Machine-learning estimates, not calculations

K3Bi (10-10)/InSe (0001) (P63/mmc) interface by ML-predicted r2SCAN+rVV10 -> work of separation 0.3 J/m²